According to ML-r2SCAN+U, the Ba₂MnTeO₆ (1 0 0) surface in Fm3̄m, no. 225 (from the bulk band edges) has a VBM depth below vacuum of 3.05 eV. At the ML-r2SCAN+U level, the (001) surface of NiGeO3 in Pbcn (from the bulk band edges) shows a VBM depth below vacuum of 7.32 eV. According to ML-r²SCAN, the BaCo₂(As₂S₇)₂ (0 0 1) surface in P1̄, no. 2 (from the bulk band edges) has a VBM depth below vacuum of 5.64 eV. According to ML-r²SCAN, the (010) surface of CuSbS2 in Pnma (from the bulk band edges) has a VBM depth below vacuum of 5.04 eV. At the ML-HSE level, the monoclinic caesium hydrogen sulphate (1 0 2̄) surface (from the bulk band edges) shows a VBM depth below vacuum of 7.88 eV. According to ML-HSE, the (001) surface of CoCrO3 in P4/nmm (from the bulk band edges) has a VBM depth below vacuum of 6.55 eV. At the ML-HSE level, the LaAg(SO₄)₂ (1 0 0) surface in P1̄, no. 2 (from the bulk band edges) shows a VBM depth below vacuum of 8.16 eV. According to ML-r²SCAN, the Mg₄AlGa₃P₂N₁₀ (1 1 0) surface in Pna2₁, no. 33 (from the bulk band edges) has a VBM depth below vacuum of 4.90 eV. According to ML-r²SCAN, the (001) surface of Ag2Ni(SO4)2 in P-1 (from the bulk band edges) has a VBM depth below vacuum of 6.53 eV. According to ML-r²SCAN, the luzonite-type Ga₃InAs₄ (1 0 0) surface (from the bulk band edges) has a VBM depth below vacuum of 4.83 eV. According to ML-r²SCAN, the TlDy(SO₄)₂·H₂O (0 1 0) surface in P2₁/c, no. 14 (from the bulk band edges) (remark: 4f levels left out) has a VBM depth below vacuum of 7.47 eV. At the ML-HSE level, the YSbO₂(SO₃)₂ (0 0 1) surface in Cmce, no. 64 (from the bulk band edges) shows a VBM depth below vacuum of 7.41 eV. At the ML-r2SCAN+rVV10 level, the Ba₅In₂P₆ (0 1 0) surface in Pbam, no. 55 (from the bulk band edges) shows a VBM depth below vacuum of 2.41 eV. According to ML-HSE, the NaAuC₆H₃F₅ (1 0 2̄) surface in P2₁, no. 4 (from the bulk band edges) has a VBM depth below vacuum of 6.82 eV. At the ML-HSE level, the MgAl₂GeN₄ (1 1 0) surface in I4̄2m, no. 121 (from the bulk band edges) shows a VBM depth below vacuum of 6.62 eV. At the ML-r²SCAN level, the TeS₂O₈ (1 0 1̄) surface in P1̄, no. 2 (from the bulk band edges) shows a VBM depth below vacuum of 8.59 eV. According to ML-HSE, the CsBa₇Li₃I₇Cl₁₁ (1 0 0) surface in Pmc2₁, no. 26 (from the bulk band edges) has a VBM depth below vacuum of 6.68 eV. At the ML-HSE level, the MgZn₂O₃ (1 0 0) surface in I4/mmm, no. 139 (from the bulk band edges) shows a VBM depth below vacuum of 5.88 eV. According to ML-r²SCAN, the Cs₄UO₅ (1 1 0) surface in I4/m, no. 87 (from the bulk band edges) has a VBM depth below vacuum of 2.95 eV. At the ML-HSE level, the NpBr₄F (1 1 0) surface in I4/m, no. 87 (from the bulk band edges) shows a VBM depth below vacuum of 7.96 eV. According to ML-r2SCAN+rVV10, the (101) surface of Sr2ZnS3 in Pnma (from the bulk band edges) has a VBM depth below vacuum of 4.76 eV. According to ML-HSE, the Ba₂GaSbS₅ (0 1 0) surface in Pnma, no. 62 (from the bulk band edges) has a VBM depth below vacuum of 4.24 eV. According to ML-r²SCAN, the C₇H₁₅NO₃ (1 0 1) surface in P2₁, no. 4 (from the bulk band edges) has a VBM depth below vacuum of 6.14 eV. At the ML-r2SCAN+rVV10 level, the Mg(H₂SO₄)₂(HSO₄)₂ (0 1 0) surface in P2₁/c, no. 14 (from the bulk band edges) shows a VBM depth below vacuum of 8.77 eV.